Estimates for ideal, clean interfaces

Formula	Method	Remark	Work of separation [J/m²]
fcc Ag(111)/orthorhombic Cs2S3(110) stack	surrogate r2SCAN+rVV10	this method failed a lab check: work of separation	0.42
cubic La(100)/perovskite GdGaO3(001) stack	surrogate r2SCAN+rVV10	this method failed a lab check: work of separation	2.42
cubic V3Sn(110)/β-W(110) stack	surrogate r2SCAN+rVV10	-	6.69
P63/mmc Ru(0001) on Fm-3m Pb(111)	surrogate r2SCAN+rVV10	-	2.54
trigonal Co2AlSi2(0001)/hexagonal Pd2Si(0001) stack	surrogate r2SCAN+rVV10	-	3.03
cubic Ge(100)/cubic CdS(110) stack	surrogate r2SCAN+rVV10	-	1.01
bcc Nb(110)/B2 VTc(110) stack	surrogate r2SCAN+rVV10	-	5
tetragonal Y2BiO2(001)/L12 VIr3(110) stack	surrogate r2SCAN+rVV10	-	3.2
hexagonal NbSi2(10-10)/CsCl-type YbPd(110) stack	surrogate r2SCAN+rVV10	-	2.78
interface between Pd(001) and TaN-ended Ta2N(−12−11)	surrogate r2SCAN+rVV10	this method has passed no lab check, and failed one on pairs that react	4.61
β-Mo2N(001)/orthorhombic Ti9Se2(010) stack	surrogate r2SCAN+rVV10	-	3.21
cubic ScPt3(100)/hexagonal NiSb(10-11) stack	surrogate r2SCAN+rVV10	-	3.34
Pb(111) on V2C(110) (ζ-Fe2N structure)	surrogate r2SCAN+rVV10	this method has passed no lab check, and failed one on pairs that react	2.24
I4/mmm MoSi2(001) on P63mc AlN(10-10)	surrogate r2SCAN+rVV10	this method failed a lab check: work of separation	2.69
P-6m2 TaN(11-20) on Pm-3n V3Ge(111)	surrogate r2SCAN+rVV10	-	4.39
tetragonal La2O2Te(103)/tetragonal CdAs2(100) stack	surrogate r2SCAN+rVV10	-	0.67